Surrogate-model predictions

1. α-Al2O3 (space group R-3c), Be on Al's site next to Ge on Al's site: surrogate HSE06 (remark: shallow levels aren't counted) transition level above valence band (+2/+1) 0.46 eV
2. 4H-silicon carbide, (Al_C–P_Si) defect complex: ML-HSE06 (remark: shallow levels aren't counted) transition level above valence band (+2/+1) 0.29 eV